Machine-learning estimates, not calculations

Within ML-HSE06, a nearest-neighbor pair of a missing nitrogen atom and a phosphorus atom occupying a gallium site in alpha-GaN is found to have a pair binding energy (P_Ga(0) + v_N(+1) → P_Ga–v_N(+1)) of 1.86 eV. Lu on Hf's site next to Mg on Hf's site in HfZrO4 [Pc] (an ordered alloy) was studied in surrogate HSE06 (remark: shallow levels aren't counted), where its 0/-1 transition level relative to the CBM (downward) equals 4.6 eV. Within ML-estimated r2SCAN, interstitially diffusing Pd in charge state +1 in zircon, ZrSiO4 is found to have a migration enthalpy of 0.46 eV. Ca atom at an interstitial site carrying total charge +2 in BAs (zinc-blende) was studied in surrogate r2SCAN, where its rate-limiting migration barrier equals 2.02 eV. Within ML-estimated HSE06, S on C's site next to interstitial N in C [Fd-3m] is found to have a binding energy (positive if they attract) (between neutral defects) of 3.67 eV. Within estimated HSE06, the 1NN complex of the Sr_Hf substitutional defect with Al substituting for Hf in monoclinic HfO2 is found to have a binding energy of the complex formed via Al_Hf(0) + Sr_Hf(0) → Al_Hf–Sr_Hf(0) of 1.73 eV. Within ML-predicted HSE06, the Br_O-Ga_Si complex in alpha-quartz SiO2 [P3221] is found to have a binding energy of the +1 complex of 1.38 eV. Ca on Si's site next to P on Si's site in beta-Si3N4 was studied in estimated HSE06, where its defect-pair binding energy for Ca_Si(-1) + P_Si(+1) → Ca_Si–P_Si(0) equals 1.26 eV. Within ML-predicted HSE06, a nearest-neighbor pair of a fluorine atom at an interstitial site and magnesium replacing a molybdenum atom in 2H-MoS2 (remark: shallow levels aren't counted) is found to have a -2/-3 ionization level above the VBM of 1.19 eV. Within estimated HSE06, the In_Si-V_Si pair in SiGe, ordered as zinc blende (the real alloy is random) (remark: shallow levels aren't counted) is found to have a ε(0/-1) above the valence band maximum of 0.36 eV. Migration of interstitial Mn in GeO2 [P3121] (α-quartz, charge 0) was studied in surrogate r2SCAN, where its activation energy for migration equals 0.43 eV. Ta interstitial carrying total charge 0 in tetragonal ZrO2 was studied in surrogate r2SCAN, where its migration barrier equals 2.05 eV. Vacancy-assisted P on Nb sites (with V_Nb) in Nb [Im-3m] (bcc) was studied in ML-r2SCAN, where its migration barrier equals 1.1 eV. Within ML-r2SCAN, vacancy-mediated B_N (V_N partner) in rock-salt TiN is found to have a kinetic barrier to long-range diffusion of 4.15 eV. Cl occupying one N site directly beside the As-on-N substitution in wurtzite AlN was studied in ML-predicted HSE06, where its binding energy associated with As_N(0) + Cl_N(0) → As_N–Cl_N(0) equals 0.3 eV. The 1NN complex of substitutional Ti on the Si site with one C atom in place of a host Si atom in beta-SiC was studied in ML-predicted HSE06, where its binding energy for all-neutral constituents equals 0 eV. The nearest-neighbour pair of substitutional Cu on the Ga site and a single Li atom replacing Ga in CuAu-I ordered InGaAs2 (an ordered alloy) was studied in estimated HSE06, where its binding energy evaluated at mid-gap equals -0.07 eV. A complex of a single Ga atom replacing O and an empty In lattice site at nearest-neighbour separation in bixbyite In2O3 [Ia-3] was studied in surrogate HSE06 (remark: shallow levels aren't counted), where its +2/+1 charge-state transition energy above the VBM equals 2 eV. Interstitial Pd atoms, q = +2 in SnO (tetragonal) was studied in ML-estimated r2SCAN, where its migration barrier equals 0.88 eV. A complex of K replacing a Zn atom and a Li_i interstitial in InGaZnO4 [P2/m] (an ordered alloy) was studied in ML-HSE06 (remark: shallow levels aren't counted), where its charge transition level (+1/0) below the conduction band minimum equals 2.58 eV. The Br_Al-V_Al pair in Al (fcc) was studied in ML-estimated r2SCAN, where its energy barrier for diffusion (excluding formation) equals 1.16 eV. Zr migration by the vacancy mechanism in GaP [F-43m] (zinc-blende, on Ga's site, paired with a vacancy of Ga, charge -2) was studied in ML-estimated HSE06, where its migration energy equals 2.19 eV. Within surrogate HSE06, a single Mg atom replacing Al paired with Ti occupying one Al site at nearest-neighbour distance in θ-Al2O3 (remark: shallow levels aren't counted) is found to have a thermodynamic -1/-2 level above the valence band of 6.31 eV. A single Ag atom replacing Zn adjacent to one W atom in place of a host Zn atom in zinc-blende ZnS was studied in ML-HSE06, where its stabilization energy of the pair in Ag_Zn(-1) + W_Zn(+2) → Ag_Zn–W_Zn(+1) equals 0.88 eV. P replacing an As atom next to Ti at an Al site in zinc-blende AlAs was studied in ML-predicted HSE06, where its binding energy when E_F lies at mid-gap equals 0.2 eV. Within ML-predicted HSE06, interstitial F in the first coordination shell of Te substituting for O in Si2N2O [Cmc21] is found to have an energy lowering upon pairing, Te_O(+2) + F_i(+1) → Te_O–F_i(+3) of 2.16 eV. Within ML-estimated HSE06, substitutional Ge on the B sublattice next to interstitial H in h-BN is found to have a fixed-charge binding energy (q = +2) of -0.7 eV. Within ML-predicted HSE06, substitutional La on the Sn sublattice next to a Sn vacancy in tetragonal rutile SnO2 (remark: shallow levels aren't counted) is found to have a +1/0 transition level relative to the CBM (downward) of 1.95 eV. F substituting for As paired with an In_Ga substitution in zinc-blende GaAs was studied in ML-HSE06, where its binding energy (positive if they attract) (Fermi level at the conduction band's bottom) equals 0.62 eV. Within ML-estimated HSE06, a pair made of substitutional B and vanadium in an interstitial position in diamond cubic Si [Fd-3m, no. 227] is found to have a pair binding energy (B_Si^- + vanadium_i^+ ⇌ (B_Si–vanadium_i)^0, energy released on pairing) of 0.56 eV. Within ML-predicted HSE06, the Be interstitial paired with the Bi-on-Ge substitution at nearest-neighbour distance in Ge-I is found to have a binding energy in the neutral charge state of 0.44 eV. Within ML-HSE06, vacancy-mediated As_O (V_O partner) in charge state +1 in rutile TiO2 is found to have a rate-limiting migration barrier of 1.83 eV.